Estimates for ideal, clean interfaces

With ML-r2SCAN+rVV10, we obtain for Im-3m Li (100)/Pmc2_1 ScAlN2 (010) [wurtzite (10-10)] (remark: this method failed a lab check: work of separation) a separation work of 1.59 J/m^2.

Calculations on the Os (0001)–TiC (110) (rock salt type) interface with ML-r2SCAN+rVV10 (remark: this method has passed no lab check, and failed one on pairs that react) yield an ideal work of separation (W_sep) of 5.41 J/m^2.

With ML-r2SCAN+rVV10, we obtain for P6_3/mmc Hf2S (10-12)/P6_222 NbGe2 (0001) a separation work of 3.39 J/m^2.

With ML-r2SCAN+rVV10, we obtain for P-42_1c Pd4Se (110)/Pnma Co2Si (101) a separation work of 4.07 J/m^2.

With ML-r2SCAN+rVV10, we obtain for P63/mmc Zr2N2S(0001) on Pmc21 AlGaN2(100) [wurtzite (11-20)] a separation work of 2.05 J/m^2.

With ML-r2SCAN+rVV10, we obtain for Pna2_1 ZnSiN2 (010)/P2_1/c TaON (100) a separation work of 2.97 J/m^2.

With ML-r2SCAN+rVV10, we obtain for Cmcm ScSi (111)/Pnnm InS (010) (remark: this method failed a lab check: work of separation) a separation work of 1.64 J/m^2.

With ML-r2SCAN+rVV10, we obtain for P-3m1 ZrTe2 (0001)/P4_2/nmc Nb4O5 (101) a separation work of 1.17 J/m^2.

Calculations on P4/mcc TaTe4(110) on Cmcm ZrSi(010) with ML-r2SCAN+rVV10 yield a separation work of 0.88 J/m^2.

With ML-r2SCAN+rVV10, we obtain for P21/c TaON(11-1) on Fm-3m NaI(100) a separation work of 0.34 J/m^2.

Calculations on Imma Zn2SnO4(101) [spinel (111)] on Pmc21 AlGaN2(010) [wurtzite (10-10)] with ML-r2SCAN+rVV10 yield a separation work of 2.17 J/m^2.

With ML-r2SCAN+rVV10, we obtain for Im-3m Fe (100)/I4/m Ti4O5 (001) a separation work of 3.16 J/m^2.

With ML-r2SCAN+rVV10, we obtain for Fm-3m NdTe (100)/Pm-3m ScRh3 (100) a separation work of 2.85 J/m^2.

Calculations on P4_2/mnm ZnF2 (101)/P2_12_12 As2SO6 (001) with ML-r2SCAN+rVV10 yield a separation work of 0.56 J/m^2.

With ML-r2SCAN+rVV10, we obtain for P63/mmc Sm(0001) on P-6m2 MoP(10-10) a separation work of 3.51 J/m^2.

Calculations on Fm-3m ScAs(100) on P63/mcm Zr5Si3(10-10) with ML-r2SCAN+rVV10 yield a separation work of 2.37 J/m^2.

Calculations on I4/mmm MoSi2 (001)/Fd-3m Si (111) with ML-r2SCAN+rVV10 (remark: this method failed a lab check: work of separation) yield a separation work of 2.72 J/m^2.

Calculations on P4/mmm TaRu (101)/P6/mmm LaGa2 (10-12) with ML-r2SCAN+rVV10 yield a separation work of 2.82 J/m^2.

Calculations on P6/mmm SrPd5 (10-10)/Fm-3m HoS (100) with ML-r2SCAN+rVV10 yield a separation work of 2.4 J/m^2.

With ML-r2SCAN+rVV10, we obtain for the CuAu (101)–YPO4 (100) (zircon type) interface (remark: this method failed a lab check: a work of adhesion's change between two substrates) an ideal work of separation (W_sep) of 0.72 J/m^2.

Calculations on Pnma Sb2Se3(101) on Fm-3m MgO(100) with ML-r2SCAN+rVV10 yield a separation work of 0.29 J/m^2.

With ML-r2SCAN+rVV10, we obtain for R3c Ag3AsS3 (11-20)/P4_2/mnm TiO2 (110) a separation work of 0.58 J/m^2.

Calculations on P4_2/mnm TaO2 (110)/I4_1/a CaMoO4 (101) with ML-r2SCAN+rVV10 (remark: this method failed a lab check: work of separation) yield a separation work of 1.01 J/m^2.

With ML-r2SCAN+rVV10, we obtain for I4_1/amd Sn (100)/Fm-3m Ni (100) a separation work of 3.18 J/m^2.